Machine-learning estimates for known or invented materials.

We ran ML-r2SCAN+D3 on non-crystalline Se-Si-Sb (39 at.% Si and 16 at.% Sb, balance Se) (remark: a learned potential made the glass) and found that its formation energy per atom is -0.18 eV/atom.